Predictions of a model fitted to DFT for possibly hypothetical materials (not simulated directly)

ML-r²SCAN+U gives a neutral O vacancy in Mg₄Mo₃O₁₂ (space group No. 62) (O-rich conditions) a formation enthalpy of 4.55 eV.
ML-r²SCAN predicts that a neutral C vacancy in Mn₂Nb₃C₅ (space group No. 187) (C-rich conditions) has a formation enthalpy of -0.15 eV.
ML-r²SCAN gives a neutral Y vacancy in LiCrY4Se8 (space group Cm) (Y-rich) a formation enthalpy of 7.47 eV.
ML-r²SCAN predicts that a neutral Al vacancy in GaAl₇ (space group No. 186) (Al-rich conditions) has a formation enthalpy of 0.40 eV.
ML-r²SCAN gives a neutral As vacancy in Sr₃Cu₂Zn₂As₄ (space group No. 164) (As-rich conditions) a formation enthalpy of 3.56 eV.
ML-r²SCAN+rVV10 gives a neutral Sn vacancy in Ra₃Sn₅SbTe₁₃ (space group No. 230) (Sn-rich conditions) a formation enthalpy of 1.29 eV.
ML-r²SCAN predicts that a neutral Bi vacancy in AlV₈Bi₇O₃₂ (space group No. 82) (Bi-rich conditions) has a formation enthalpy of 7.13 eV.
ML-r²SCAN+U gives a neutral O vacancy in NiFe2(PO4)2 (space group P21/c) (O-rich) a formation enthalpy of 4.80 eV.
ML-r²SCAN gives a neutral Rh vacancy in Mg₆B₆Ir₁₅Pt₂Rh (space group No. 127) (Rh-rich conditions) a formation enthalpy of 1.13 eV.
ML-r²SCAN predicts that a neutral In vacancy in InCuHgSeS4 (space group I-4) (In-rich) has a formation enthalpy of 3.46 eV.
ML-r²SCAN predicts that a neutral O vacancy in LaSm₂Tl₃O₉ (space group No. 73) (O-rich conditions) has a formation enthalpy of 2.03 eV.
ML-r²SCAN gives a neutral Mg vacancy in MgTiCu₂ (space group No. 123) (Mg-rich conditions) a formation enthalpy of 1.55 eV.
ML-r²SCAN predicts that a neutral O vacancy in La3Mo4O12 (space group P1) (O-rich) has a formation enthalpy of 4.83 eV.
ML-r²SCAN gives a neutral Ca vacancy in CaAs₂O₆ (space group No. 162) (Ca-rich conditions) a formation enthalpy of 13.08 eV.
ML-r²SCAN predicts that a neutral Bi vacancy in BiSb₇O₁₉ (space group No. 188) (Bi-rich conditions) has a formation enthalpy of 8.89 eV.
ML-r²SCAN gives a neutral O vacancy in Ag3LaIr6O19 (space group R3) (O-rich) a formation enthalpy of 0.74 eV.